Surrogate-model predictions for real and hypothetical materials (not simulated directly):

Formula  Space group  System  Method  Remark  Result
Na(110) on TiSi-ended Ti5Si3(0001) (Mn5Si3 structure)  -  -  ML-r2SCAN+rVV10  this method failed a lab check  work of interfacial separation per unit area 1.14 J/m²
WS2 monolayer supported on Ni(100)  -  -  ML-r2SCAN+rVV10 with HSE06 band edges  this method failed a lab check  φBn 0.86 eV
orthorhombic SnTl2O3  Pnma  V_O^{0} defect, μ_O at the O-rich limit  ML-hybrid DFT (HSE06)  -  E_f 3.27 eV
monoclinic SbTi2S4  C2/m  antimony–titanium anti-site defect pair, charge: 0  ML-DFT (r2SCAN)  -  swap energy ΔE_swap for two nearby atoms 1.96 eV